monoclinic BaTi$_{2}$O$_{5}$ (001)/rhombohedral SnSb$_{2}$Te$_{4}$ (0001) interface, coincidence cell 2 by ML-r2SCAN+rVV10 (remark: this method failed a lab check) => work of interfacial separation 0.31 J/m2
Bi2TaO5F (Pca21), (110) surface by ML-r²SCAN => IP 6.10 eV
BaTiO$_{3}$ (Imma, No. 74), neutral Ba-site vacancy (V$_\text{Ba}$), Ba-rich by ML-r²SCAN => defect formation enthalpy ΔH$_{f}$ 9.41 eV
In$_{12}$Fe$_{5}$Ge$_{5}$Rh$_{18}$ (Cm, No. 8) by ML-r²SCAN => G-modulus 53 GPa
Cs$_{2}$RbNbO$_{4}$ (R$\bar{3}$, No. 148) by ML-PBE0 => optical dielectric constant 2.58
Mg$_{3}$Ca$_{12}$Sc$_{2}$N$_{12}$ (P$\bar{3}$1m, No. 162), neutral N-site vacancy (V$_\text{N}$), N-rich by ML-r²SCAN => defect formation enthalpy ΔH$_{f}$ 2.74 eV
Hf$_{16}$FeSn$_{8}$Mo$_{7}$ (Pc, No. 7) by ML-r²SCAN => Drude plasma frequency 2.01 eV
Os (0001)–monazite-structured LaPO$_{4}$ (010) interface by ML-r2SCAN+rVV10 (remark: this method failed a lab check) => work of separation (WoS) 0.77 J/m2
TlPaF$_{5}$ (C2/c, No. 15) by ML-r2SCAN+rVV10 => conduction-band effective mass 12.1 m_0
La$_{2}$Zn$_{3}$In$_{5}$ (Ibam, No. 72) by ML-r²SCAN => Drude plasma frequency 3.64 eV
amorphous SiO$_{2}$–HfO$_{2}$ dielectric stack incorporating an interlayer of rubidium oxide by ML-r²SCAN (remark: a learned potential made the glass; this method failed a lab check; the HfO2 is largely crystalline) => shift in threshold voltage -2.192 V
MgGa2Se4 (I-4) by ML-r²SCAN => r2SCAN electronic dielectric constant 5.82
NiSnTe (P-3m1) by ML-r2SCAN+rVV10 => compression modulus 54 GPa
non-crystalline (Y$_{2}$O$_{3}$)$_{0.37}$(P$_{2}$O$_{5}$)$_{0.37}$(Al$_{2}$O$_{3}$)$_{0.26}$ by ML-r²SCAN (remark: a learned potential made the glass) => static dielectric constant ε$_{0}$ 9.4
CuRuO4 (Pnc2) by ML-r2SCAN+rVV10 => formation energy from the elements -0.90 eV per atom
B$_{7}$PmBi$_{7}$IO$_{32}$ (P1, No. 1) by ML-r²SCAN => compression modulus 107 GPa
Sc$_{5}$Os$_{2}$In$_{4}$ (Pbam, No. 55) by ML-r2SCAN+rVV10 => G-modulus 54 GPa
La$_{8}$MgCu$_{2}$ (C2/m, No. 12) by ML-r²SCAN => compression modulus 31.1 GPa
interface between crystalline TaZrN$_{2}$ and a-HfSiO$_{4}$, with 4.5 interfacial O atoms per nm² by ML-r²SCAN (remark: a learned potential made the glass) => work of separation W$_{sep}$ without relaxation 3.29 J/m2
RaBeSiO$_{4}$ (Cm, No. 8) by ML-r²SCAN => mean linear CTE at 300 K 7.9 10⁻⁶/K
a-Nb$_{70}$Co$_{12}$B$_{18}$ by ML-r²SCAN (remark: a learned potential made the glass; the modulus is about 15% above a fully relaxed glass's) => E 149 GPa
Ba$_{5}$Ta$_{2}$O$_{9}$(O$_{2}$) (C2/c, No. 15), (11$\bar{1}$) face, from the bulk band edges by ML-HSE => IP 4.28 eV
TaMn$_{4}$Ge (F$\bar{4}$3m, No. 216) by ML-r²SCAN => G-modulus 86 GPa
Zn2Al5P9 (I-4m2), (001) surface by ML-RPBE => DFT-RPBE adsorption energy E$_{ads}$ of Cl -0.50 eV
Cd (0001)–SiO$_{2}$ (0001) (quartz type) interface by ML-r2SCAN+rVV10 with HSE06 band edges => electron injection barrier 1.91 eV
Ba$_{2}$SbNbO$_{6}$ (Fm$\bar{3}$m, No. 225) by ML-r2SCAN+U => conduction-band effective mass 1.10 m_0
HfMo$_{3}$B$_{2}$C$_{2}$ (Amm2, No. 38), (110) face by ML-r²SCAN => DFT-r2SCAN adsorption energy of atomic oxygen -1.46 eV
ScBi$_{3}$ (I4/mmm, No. 139) by ML-r2SCAN+rVV10 => Drude plasma frequency 5.67 eV
La2Zr2O7 (C2/m), (111) surface by ML-r²SCAN => IP 5.85 eV
CdZnTe$_{2}$ (001) covered by Mo by ML-r²SCAN => interface energy per unit area 1.53 J/m2
Sb$_{15}$PtTe$_{16}$ (Im$\bar{3}$m, No. 229) by ML-HSE => estimated E$_{g}$ 0.00 eV
MnB (I41/amd), (112) surface by an ML model of the study of adsorption in HSE06+D4 (starting from r2SCAN+rVV10's structures) => ΔE$_{ads}$(CO) at the HSE06-D4 level -1.55 eV